Learned estimates of DFT results for possibly hypothetical materials (not simulated directly).

We ran ML-r²SCAN with HSE06 band edges on the V_Cr defect in AlCrS3 (No. 62) (in the growth that favours it most) (remark: further charges may be stable) and found that its formation energy with Fermi level in mid gap is 2.9 eV.
When the Al_Zn defect in ordered Cd0.5Zn0.5S (No. 2) (in the growth that favours it most) is calculated with ML-r²SCAN+rVV10 with HSE06 band edges (remark: further charges may be stable), the formation energy with Fermi level in mid gap is -0.5 eV.
When the H_i defect in bismuth oxytelluride (No. 139) is calculated with an ML model of the study of a defect (r²SCAN, against HSE06's band edges) (remark: further charges may be stable), the defect's formation energy in mid-gap, under the growth that favours it is 1.2 eV.
When the V_S defect in ordered BeS0.25Se0.75 (No. 215) (in the growth that favours it most) is calculated with ML-r²SCAN+rVV10 with HSE06 band edges (remark: further charges may be stable), the formation energy with Fermi level in mid gap is 2.6 eV.
We ran ML-r²SCAN with HSE06 band edges on the S_Hg defect in InHgAsS4 (No. 1) (in the growth that favours it most) (remark: further charges may be stable) and found that its formation energy with Fermi level in mid gap is 1.1 eV.
We ran an ML model of the study of a defect (r²SCAN+rVV10, against HSE06's band edges) on the Ag_i defect in Bi3ScTe6 (No. 11) (remark: further charges may be stable) and found that its defect's formation energy in mid-gap, under the growth that favours it is 0.4 eV.
When the S_Se defect in ordered SnSe0.5S1.5 (No. 156) (in the growth that favours it most) is calculated with ML-r²SCAN+rVV10 with HSE06 band edges (remark: further charges may be stable), the formation energy with Fermi level in mid gap is -0.1 eV.
We ran an ML model of the study of a defect (r²SCAN, against HSE06's band edges) on the Li_i defect in Ca4GeN4 (No. 14) (remark: further charges may be stable) and found that its defect's formation energy in mid-gap, under the growth that favours it is 0.4 eV.
When the V_Te defect in ZnAg5SnBi3Te3S7 (No. 3) (in the growth that favours it most) is calculated with ML-r²SCAN+rVV10 with HSE06 band edges (remark: further charges may be stable), the formation energy with Fermi level in mid gap is 1.1 eV.
When the V_Mg defect in Mg3Se2S (No. 9) (in the growth that favours it most) is calculated with ML-r²SCAN+rVV10 with HSE06 band edges (remark: further charges may be stable), the formation energy with Fermi level in mid gap is 2.0 eV.
When the Cl_O defect in thortveitite-type indium pyrosilicate (in the growth that favours it most) is calculated with ML-r²SCAN with HSE06 band edges (remark: further charges may be stable), the formation energy with Fermi level in mid gap is 1.3 eV.
When the Sm_Ca defect in CaZn2(AsO4)2 (No. 14) (in the growth that favours it most) is calculated with ML-r²SCAN with HSE06 band edges (remark: further charges may be stable), the formation energy with Fermi level in mid gap is -0.1 eV.